ML-r²SCAN+U gives the (101) surface of Sr2NiF6 (I4/mmm) (from the bulk band edges) an ionization energy of 7.35 eV.